Values estimated by a neural network for real and hypothetical materials (not first-principles results):

Within ML-HSE06 + spin-orbit coupling, MgS0.1875Te0.8125/Hg0.375Cd0.625S0.25Te0.75 on CdTe(001) (remark: this method failed a lab check) is found to have a valence-band edge of MgS<sub>0.1875</sub>Te<sub>0.8125</sub> above that of Hg<sub>0.375</sub>Cd<sub>0.625</sub>S<sub>0.25</sub>Te<sub>0.75</sub> of -0.64 eV.
the interface of Zn<sub>x</sub>Mg<sub>1−x</sub>Te (x = 0.4375) with Hg<sub>x</sub>Zn<sub>1−x</sub>Te (x = 0.4375) grown on CdTe(001) was studied in ML-HSE06 + spin-orbit coupling (remark: this method failed a lab check), where its valence-band edge of Zn<sub>0.4375</sub>Mg<sub>0.5625</sub>Te above that of Hg<sub>0.4375</sub>Zn<sub>0.5625</sub>Te equals -0.62 eV.
Within ML-HSE06 + spin-orbit coupling, the interface of AlP with In<sub>x</sub>Ga<sub>1−x</sub>P (x = 0.3125) grown on AlP<sub>0.8125</sub>Sb<sub>0.1875</sub>(110) (remark: this method failed a lab check) is found to have a valence-band edge of AlP above that of In<sub>0.3125</sub>Ga<sub>0.6875</sub>P of -0.53 eV.
Within ML-HSE06 + spin-orbit coupling, the interface of In<sub>0.25</sub>Ga<sub>0.75</sub>As<sub>0.8125</sub>P<sub>0.1875</sub> with In<sub>x</sub>Al<sub>1−x</sub>P (x = 0.5) grown on GaAs(001) (remark: this method failed a lab check) is found to have a valence-band edge of In<sub>0.25</sub>Ga<sub>0.75</sub>As<sub>0.8125</sub>P<sub>0.1875</sub> above that of In<sub>0.5</sub>Al<sub>0.5</sub>P of 0.77 eV.
Within ML-HSE06 + spin-orbit coupling, the interface of GaAs<sub>1−x</sub>P<sub>x</sub> (x = 0.125) with GaAs<sub>1−x</sub>Sb<sub>x</sub> (x = 0.8125) grown on GaAs(001) (remark: this method failed a lab check) is found to have a valence-band edge of GaAs<sub>0.875</sub>P<sub>0.125</sub> above that of GaAs<sub>0.1875</sub>Sb<sub>0.8125</sub> of -1.01 eV.
Within ML-HSE06 + spin-orbit coupling, the interface of Si<sub>1−x</sub>Ge<sub>x</sub> (x = 0.75) with Si<sub>1−x</sub>Ge<sub>x</sub> (x = 0.5) grown on Ge<sub>0.875</sub>Sn<sub>0.125</sub>(001) (remark: this method failed a lab check) is found to have a valence-band edge of Si<sub>0.25</sub>Ge<sub>0.75</sub> above that of Si<sub>0.5</sub>Ge<sub>0.5</sub> of 0.12 eV.
Within ML-HSE06 + spin-orbit coupling, the interface of Si<sub>1−x</sub>Ge<sub>x</sub> (x = 0.5) with In<sub>x</sub>Ga<sub>1−x</sub>Sb (x = 0.125) grown on GaAs(001) (remark: this method failed a lab check) is found to have a valence-band edge of Si<sub>0.5</sub>Ge<sub>0.5</sub> above that of In<sub>0.125</sub>Ga<sub>0.875</sub>Sb of -0.91 eV.
Within ML-HSE06 + spin-orbit coupling, the interface of GaAs<sub>1−x</sub>P<sub>x</sub> (x = 0.125) with In<sub>x</sub>Al<sub>1−x</sub>P (x = 0.375) grown on GaAs(001) (remark: this method failed a lab check) is found to have a valence-band edge of GaAs<sub>0.875</sub>P<sub>0.125</sub> above that of In<sub>0.375</sub>Al<sub>0.625</sub>P of 0.76 eV.